Source of all values: a machine-learned model estimating the named method's output, not calculations or measurements. Some random noise has been added.

Modelling an interstitial hafnium atom attached to a cluster of three In substituted next to a vacancy in Si with ML-predicted DFT-HSE06, one finds that the interstitial binding energy (relative to the existing neutral cluster and a distant neutral interstitial, positive if bound) is 1.76 eV.
For a Zn vacancy neighboring B at an interstitial site in IGZO (P2/m, No. 10, long-range-ordered alloy), the ML-predicted DFT-HSE06 E_bind for neutral defects (positive = bound) is 6.7 eV.
The ML-predicted DFT-r2SCAN segregation energy per dopant atom for substitutional selenium at the interface of TiN (rock salt) on Ge (100) (remark: an idealized interface) is -3.5 eV.
The interfacial segregation energy (energy at the preferred interface site, taking the semiconductor interior as zero) obtained with ML-predicted DFT-r2SCAN for aluminum on a host lattice site where PtSi meets Ge (110) (remark: an idealized interface) is about -2.0 eV.
